{"compound": "intermetallic Ca3Au3Al2", "space_group": "Cmcm", "method": "ML-DFT-r2SCAN", "bare plasma frequency ωpl [eV]": 3.36}
{"compound": "Fe4Ta2Ge3C3", "space_group": "C2/c", "method": "ML-DFT-r2SCAN", "bare plasma frequency ωpl [eV]": 2.08}
{"compound": "CaAu3Al7", "space_group": "R-3c", "method": "ML-DFT-r2SCAN", "bare plasma frequency ωpl [eV]": 3.72}
{"compound": "lithium yttrium germanide (LiYGe2)", "space_group": "Pnma", "method": "ML-DFT-r2SCAN", "bare plasma frequency ωpl [eV]": 2.60}
{"compound": "intermetallic Y3Al4In4Ni3", "space_group": "P4/mmm", "method": "ML-DFT-r2SCAN", "bare plasma frequency ωpl [eV]": 3.52}
{"compound": "Sr5Li4Cu6Sn2Ge3Sb5", "space_group": "C2", "method": "ML-DFT-r2SCAN", "bare plasma frequency ωpl [eV]": 2.92}
{"compound": "calcium platinum gold germanide (Ca2Pt4AuGe3)", "space_group": "P-4m2", "method": "ML-DFT-r2SCAN", "bare plasma frequency ωpl [eV]": 4.49}
{"compound": "V2SeS3", "space_group": "P3m1", "method": "ML-r2SCAN+rVV10", "bare plasma frequency ωpl [eV]": 0.45}